About these data: all values are estimated by a machine-learned model of the named method and are neither calculated nor measured. Some random noise has been added.

Within the estimated HSE06 approximation, the complex binding energy (sum of the two neutral formation energies minus that of the neutral pair) for a pair of adjacent defects in SiGe (F-43m) comprising S occupying one Ge site and Li at an interstitial site takes the value 0.7 eV.
Next is one Na atom in an interstitial position bound to the dopant-decorated vacancy Sn4V in Ge (remark: all defects neutral), where estimated HSE06 puts the incremental interstitial binding energy at about 0.4 eV.
Entry for Ni on the Si sublattice and the Ni interstitial on neighbouring sites in Si (Fd-3m): estimated HSE06 pair binding energy (energy of the isolated neutral defects minus that of the neutral pair) = about 1.7 eV.
Modelling the Nb interstitial attached to a complex of one vacancy and four Te on adjoining lattice sites in Si (Fd-3m) (remark: all defects neutral) with estimated HSE06, one finds that the binding energy of the added interstitial is about 0.5 eV.
Result for La substituting for Ge and one Sn atom in place of a host Ge atom on neighbouring sites in Ge, estimated HSE06 level, pair binding energy (neutral charge states, negative if unbound): about 0.36 eV.
When the Ti_i defect attached to a dopant-vacancy complex of composition Ga2V in silicon (remark: all defects neutral) is treated with estimated HSE06, the interstitial-to-cluster binding energy is 2.29 eV.
The short answer is that the estimated HSE06 complex binding energy (sum of the two neutral formation energies minus that of the neutral pair) for substitutional Sn and vanadium at an interstitial site in adjacent positions in the Si (Fd-3m) lattice is 0.4 eV.
The entry for an extra Ni atom between lattice sites paired with Mg on the Si sublattice at nearest-neighbour distance in SiGe, ordered as zinc blende (the real alloy is random) records the estimated HSE06 neutral binding energy (referenced to the two isolated neutral defects, positive if pairing is favoured) as about 1.5 eV.
The estimated HSE06 data give the binding energy (separated minus paired, all defects neutral) for Ag substituting for Ge and an interstitial F atom in adjacent positions in the Ge lattice as 0.75 eV.
Here the pairing energy (isolated neutral defects minus neutral pair, positive if bound) for Y substituting for Si immediately neighbouring Cd on the Si sublattice in silicon is given by estimated HSE06 as 1.4 eV.
At the estimated HSE06 level, the neutral-pair binding energy for the nearest-neighbour configuration of a single Zn interstitial and the C_Si substitutional defect in SiGe, ordered as zinc blende (the real alloy is random) is about 0.7 eV.
